At the ML-r²SCAN+rVV10 level, CoSi2(110) deposited on NdSe(100) (remark: this method failed a lab check) shows an interfacial work of separation of 1.95 J m⁻². According to ML-r²SCAN, Sc5AgZn4 (P4/mmm) has a shear modulus μ of 46.3 GPa. At the ML-r²SCAN and r²SCAN+rVV10 level, C3H5NSe2SZn (P2_12_12_1, no. 19) shows an ε(0) of 5.40. According to ML-r²SCAN+rVV10 with HSE06 band edges, I-42d CuAlTe2(001) on R-3m Ba2NF(01-12), fit 2 has a valence band offset E_v(CuAlTe2) − E_v(Ba2NF) of -0.46 eV. At the ML-HSE level, Li on Zn's site in LiZn2AlS4 (I-42m) (remark: further charges may be stable) shows a charge-state transition level (0/-) referenced to the VBM of 0.49 eV. According to ML-r²SCAN+U, Bi3CoO7 (P-62m, no. 189) (remark: without LO-TO splitting) has an ω_max(Γ) of 592 cm-1. At the ML-r²SCAN level, CoRhO3 (R3c) (temperature: 300) shows an isotope-pure κ_ph at T = 300 K, averaged over directions (BTE, r2SCAN) of 46 W/mK. At the ML-r²SCAN level, the (201) NbThN surface (P4/nmm, no. 129) shows a vacuum work function of 2.87 eV. According to ML-HSE, Sr3FeVReO9 (P6_3mc, no. 186) has an estimated bandgap of 1.05 eV. At the ML-r²SCAN level, La3Ta2TiSiGe9 (Pmma, no. 51) shows an enthalpy of formation of -0.59 eV per atom. At the ML-r²SCAN+U level, Ag2CuF6 (P2_1/c, no. 14) shows an estimated bandgap of 0.84 eV. According to ML-r²SCAN, Lu6Sc2TeSeO16 (P1, no. 1) has a shear modulus μ of 68 GPa. According to ML-r²SCAN+U, ScFe2LuO8 (I-4m2, no. 119) has a m_e* of 1.51 m₀. At the ML-r²SCAN with HSE06's shift level, amorphous Si57Fe43 oxynitride with 50% N (remark: a learned potential made the glass; this method failed a lab check) shows an estimated Tauc optical gap of 3.67 eV. According to ML-r²SCAN, the Pb–CdS(000-1) interface has an areal energy density of the interface of 0.20 J m⁻². According to ML-r²SCAN, a dilute solid solution of manganese in V (Im-3m, no. 229) has a solution energy relative to the elemental solute of -0.34 eV. According to ML-r²SCAN with HSE06 band edges, the Ni5Ga3–CdS(000-1) interface (remark: this method failed a lab check) has a φ_Bn of 0.35 eV. At the ML-HSE level, MoAs6P9Ru3 (P4_2/mcm, no. 132) shows an estimated bandgap of 0.26 eV. At the ML-r²SCAN+rVV10 with HSE06 band edges level, Cu3Au(111)/BaF2(111) (fluorite structure) shows a φ_Bn of 3.69 eV. According to ML-DD-r²SCANH, KNd2LiS4 (Cmcm, no. 63) (remark: 4f levels left out) has an estimated bandgap of 3.20 eV. According to ML-r²SCAN+rVV10, Pt(111)/MoSi2(101) (molybdenum disilicide structure) (remark: this method failed a lab check) has an interfacial work of separation of 4.50 J m⁻². According to ML-r²SCAN+rVV10 with HSE06 band edges, Zn(0001)/YAlO3(100) (orthorhombic perovskite structure) has a φ_Bn of 3.03 eV. According to an ML model of a dielectric-dependent hybrid + SOC, the KNbO3/Ba0.5Sr0.5Hf0.25Ti0.75O3 heterojunction on a (001) Ba0.5Pb0.5TiO3 substrate (remark: this method failed a lab check) has a conduction band offset E_c(Ba0.5Sr0.5Hf0.25Ti0.75O3) − E_c(KNbO3) of 0.64 eV. According to ML-GGA-PBEsol, the (20-1) Cr4ReZn3 surface (Cm, no. 8) has a specific surface energy of 2.24 J m⁻².